# Approximate values from a learned model

Q: What does ML-HSE06 give for ZnRuF4 (space group I4/mcm)?
A: The clamped-ion dielectric permittivity ε(∞) is 2.85.

Task: estimate the ML-r2SCAN result for the (150) facet of Cu$_2$S$_4$Zn$_3$ (space group Cmm2, orthorhombic).
Answer: surface formation energy 0.48 J/m2

Task: estimate the ML-r2SCAN+U result for EuFe$_2$O$_8$TeV (space group P4$_1$, tetragonal).
Answer: formation energy -2.06 eV/atom

Task: estimate the ML-r2SCAN result for the (212) facet of Pt$_5$SiV (space group P4/mmm, tetragonal).
Answer: WF 5.14 eV

Q: What does ML-r2SCAN give for the interchange of one Hf atom and one Ti atom in ordered Ti$_{0.8}$Hf$_{0.2}$N (space group Immm, orthorhombic) (charge: 0)?
A: The energy cost of swapping two nearby atoms is -0.20 eV.

Q: What does ML-r2SCAN+rVV10 give for Rh(001) bonded to ζ-Fe2N-structured Mo$_2$C(110) (remark: this method failed a lab check)?
A: The work of separation is 4.96 J/m2.

Q: What does ML-r2SCAN give for GeIn$_3$Na$_2$Pd$_3$Pt$_3$ (space group Cm, monoclinic)?
A: The estimated band gap is 0.00 eV.

Q: What does ML-r2SCAN give for amorphous silicon aluminum yttrium oxynitride (Al/(Si+Al+Y) = 0.22, Y/(Si+Al+Y) = 0.07, N/(N+O) = 0.27) (remark: a learned potential made the glass)?
A: The DC dielectric constant is 6.92.

Q: What does ML-r2SCAN give for As$_4$B$_4$La$_3$Rh$_{12}$Zr (space group C2/m, monoclinic)?
A: The plasma energy is 2.59 eV.

Task: estimate the ML-r2SCAN result for the (101) surface of YAlO3 (space group Pnma) (from the bulk band edges).
Answer: ionization potential 6.64 eV

Q: What does ML-r2SCAN+rVV10 give for WSi$_2$N$_4$ monolayer in contact with Pd(100)?
A: The unrelaxed interfacial cleavage energy is 0.71 J/m2.

Task: estimate the ML-r2SCAN result for Ga in Cu at 650 K.
Answer: grain boundary segregation free energy -0.23 eV

Q: What does ML-r2SCAN with hybrid band edges give for the a-Be$_{0.6}$Ge$_{0.4}$O$_{1.2}$N$_{0.13}$–GaN interface (remark: a learned potential made the glass; this method failed a lab check)?
A: The conduction band offset (insulator relative to the semiconductor) is 1.68 eV.

Q: What does ML-r2SCAN+rVV10 with HSE06 band edges give for Pnnm Pd2B(101) on I41/amd ScVO4(110) (remark: this method failed a lab check)?
A: The n-type Schottky barrier is 0.44 eV.

Q: What does ML-r2SCAN+rVV10 give for glassy 57.3TiO$_2$–30.3SrO–12.4Al$_2$O$_3$ (mol%) (remark: a learned potential made the glass)?
A: The formation energy is -3.35 eV/atom.

Q: What does ML-PBEsol give for Ge$_3$La$_5$N (space group P4/ncc, tetragonal)?
A: The modulus of rigidity is 30.1 GPa.

Task: estimate the ML-r2SCAN result for Al$_2$Fe$_2$Ni$_{23}$Y$_3$ (space group Cmcm, orthorhombic).
Answer: estimated band gap 0.00 eV

Task: estimate the ML-r2SCAN with HSE06 band edges result for $\mathrm{N_{Se}}$ in MgSSe$_2$Zn$_2$ (space group Cmc2$_1$, orthorhombic) (under the most favorable growth conditions for the defect) (remark: further charges may be stable).
Answer: defect formation energy with E$_F$ halfway between the VBM and CBM 1.68 eV

Task: estimate the ML-r2SCAN+rVV10 result for a two-layer Ni$_2$BiTe$_2$ slab (remark: this method failed a lab check).
Answer: work of separation 0.443 J/m2

Q: What does ML-r2SCAN+U give for NiO$_4$PtSr (space group Imma, orthorhombic)?
A: The conduction-band effective mass is 1.23 m0.

Task: estimate the ML-r2SCAN result for MgO$_7$Ra$_2$Si$_2$ (space group C2/c, monoclinic).
Answer: compression modulus 78 GPa

Q: What does ML-r2SCAN+rVV10 give for amorphous Zn37N25Sn24In14 oxide (remark: a learned potential made the glass)?
A: The material density is 5.73 g/cc.

Task: estimate the ML-HSE06 on a learned potential's paths result for Ba migration by the vacancy mechanism in Ba5CaO6 (space group C2/m) (charge: 2, path: the easiest).
Answer: E$_{mig}$ 1.18 eV

Task: estimate the ML model of a dielectric-dependent hybrid+SOC result for the KTa$_{0.75}$Nb$_{0.25}$O$_3$/KNbO$_3$ interface on SrSnO$_3$(001) (remark: this method failed a lab check).
Answer: conduction band offset (second layer relative to the first layer) -0.41 eV

Q: What does ML-r2SCAN give for the (310) surface of GeO2 (space group I-42d)?
A: The surface formation energy is 1.23 J/m2.

Q: What does ML-r2SCAN give for crystalline V on top of a-SiO$_2$ (remark: a learned potential made the glass)?
A: The work of separation with slabs frozen at the interface geometry is 2.91 J/m2.

Task: estimate the ML-r2SCAN+rVV10 result for ordered Hg$_{0.375}$Cd$_{0.375}$Mg$_{0.25}$S (space group R3m, rhombohedral) (temperature: 300).
Answer: average LTC at room temperature excluding isotope scattering, from r2SCAN Boltzmann transport calculations 1.19 W m⁻¹ K⁻¹

Q: What does ML-r2SCAN give for BaO$_4$Tb$_2$ (space group Pnma, orthorhombic)?
A: The average linear thermal expansion coefficient at room temperature is 9.7 ppm/°C.

Task: estimate the ML-r2SCAN result for As$_4$AuCuTeTm (space group P$\bar{3}$m1, trigonal).
Answer: compression modulus 67 GPa

Q: What does ML-r2SCAN give for the WIr$_3$/InGaP$_2$(001) contact?
A: The γ$_{int}$ is 1.02 J/m2.

Task: estimate the ML-r2SCAN result for AuGa$_2$YZn (space group I$\bar{4}$m2, tetragonal).
Answer: formation energy -0.59 eV/atom

Q: What does ML-r2SCAN give for crystalline MoNi on top of a-HfO$_2$ (remark: a learned potential made the glass; this method failed a lab check)?
A: The Φ$_m$,eff is 4.24 eV.